ML estimates for known or invented materials:

With ML-DFT-r2SCAN, we obtain for Ca₃Ag₄W in #42 an electron-phonon resistivity at 300 K of 29.5 μΩ cm.

Calculations on Ga₂Fe₃Pt₄Au₃ in #12 with ML-PBEsol+SOC yield an electron-phonon resistivity at 300 K of 20.1 μΩ cm.

Calculations on Pd₂FeSi in #12 with ML-DFT-PBEsol yield an electron-phonon resistivity at 300 K of 30.0 μΩ cm.

With ML-DFT-r2SCAN, we obtain for Y2Pt9In in P4/mmm an electron-phonon resistivity at 300 K of 24.8 μΩ cm.

Calculations on Pd₇Se₂ in #14 with ML-DFT-PBEsol yield an electron-phonon resistivity at 300 K of 83 μΩ cm.

Calculations on Ca3La3GaSi2 in P-62m with ML-DFT-PBEsol yield an electron-phonon resistivity at 300 K of 169 μΩ cm.

Calculations on MgAg₄ in #87 with ML-DFT-r2SCAN yield an electron-phonon resistivity at 300 K of 2.78 μΩ cm.

With ML-DFT-PBEsol, we obtain for SmHoGe4Pt4 in R3m an electron-phonon resistivity at 300 K of 36.7 μΩ cm.

Calculations on K₃Gd₇Sc₇H₄Pd₁₆ in #8 with ML-DFT-PBEsol yield an electron-phonon resistivity at 300 K of 48 μΩ cm.

With ML-DFT-r2SCAN, we obtain for Nb₃GeC₂ in #194 an electron-phonon resistivity at 300 K of 39.2 μΩ cm.

With ML-PBEsol+SOC, we obtain for YbPd₂ in #227 an electron-phonon resistivity at 300 K of 21.4 μΩ cm.

With ML-DFT-r2SCAN, we obtain for CuAuIn in #74 an electron-phonon resistivity at 300 K of 10.4 μΩ cm.

Calculations on DyCu2Ge2 in I4/mmm with ML-DFT-r2SCAN yield an electron-phonon resistivity at 300 K of 12.8 μΩ cm.

With ML-DFT-r2SCAN, we obtain for La11Zn5P8 in Fm-3m an electron-phonon resistivity at 300 K of 124 μΩ cm.

With ML-DFT-r2SCAN, we obtain for Hf₂ZnAs₃ in #115 an electron-phonon resistivity at 300 K of 38.3 μΩ cm.

Calculations on Zr3Fe3NiGe2 in P-62m with ML-DFT-r2SCAN yield an electron-phonon resistivity at 300 K of 89 μΩ cm.